Predictions of a model fitted to DFT (not simulated directly).

With ML-DFT (r2SCAN), we obtain for amorphous Al56As44 oxide (remark: a learned potential made the glass) a predicted band gap including tail states of 3.63 eV.
With ML-DFT (r2SCAN), we obtain for a-Ta₀.₄₉Si₀.₃₇La₀.₁₄OxNy (N/(N+O) = 0.4) (remark: a learned potential made the glass) a predicted band gap including tail states of 2.55 eV.
With ML-hybrid DFT (HSE06), we obtain for a-As₃₀Ga₁₅Ge₇Si₁₀Te₃₈ (remark: a learned potential made the glass) a predicted electronic gap not counting tail states of 1.58 eV.
With ML-DFT (r2SCAN), we obtain for a-Si₀.₈Ti₀.₁₁Mg₀.₀₉O₁.₉₁ (remark: a learned potential made the glass) a predicted band gap including tail states of 3.23 eV.
With ML-DFT (r2SCAN), we obtain for a-Si₀.₅₂Mg₀.₃₇Ti₀.₁₁O₁.₆₃ (remark: a learned potential made the glass) a predicted band gap including tail states of 3.19 eV.
Calculations on a-As₄₃S₄₄Sb₁₃ with ML-r2SCAN+D3 (remark: a learned potential made the glass) yield a predicted electronic gap not counting tail states of 1.71 eV.
With ML-hybrid DFT (HSE06), we obtain for a-Si₀.₆Ta₀.₂₅Al₀.₁₅OxNy (N/(N+O) = 0.22) (remark: a learned potential made the glass) a predicted band gap including tail states of 3.66 eV.
With ML-hybrid DFT (HSE06), we obtain for a-Al₀.₅₆Ge₀.₂₄La₀.₂O₁.₆₂ (remark: a learned potential made the glass) a predicted band gap including tail states of 5.16 eV.
Calculations on a-Al₀.₈₉Mg₀.₀₇La₀.₀₄O₁.₄₆₅ with ML-hybrid DFT (HSE06) (remark: a learned potential made the glass) yield a predicted band gap including tail states of 5.20 eV.
Calculations on amorphous Ge40Ga7As4S49 with ML-r2SCAN+D3 (remark: a learned potential made the glass) yield a predicted electronic gap not counting tail states of 1.69 eV.
Calculations on a-As₂₄Ga₁₁Ge₅S₃₂Se₂₈ with ML-r2SCAN+D3 (remark: a learned potential made the glass) yield a predicted electronic gap not counting tail states of 1.76 eV.
With ML-hybrid DFT (HSE06), we obtain for amorphous Si95Mg5 oxynitride with 27% N (remark: a learned potential made the glass) a predicted band gap including tail states of 4.73 eV.
Calculations on a-Si₀.₇₅Mg₀.₁₆Sc₀.₀₉OxNy (N/(N+O) = 0.07) with ML-DFT (r2SCAN) (remark: a learned potential made the glass) yield a predicted band gap including tail states of 3.83 eV.
With ML-DFT (r2SCAN), we obtain for amorphous As86Al14 oxide (remark: a learned potential made the glass) a predicted band gap including tail states of 3.35 eV.
Calculations on a-Ge₁₁S₄₃Te₄₆ with ML-r2SCAN+D3 (remark: a learned potential made the glass) yield a predicted electronic gap not counting tail states of 1.20 eV.
Calculations on a-Ge₂₄Te₇₆ with ML-r2SCAN+D3 (remark: a learned potential made the glass) yield a predicted electronic gap not counting tail states of 0.92 eV.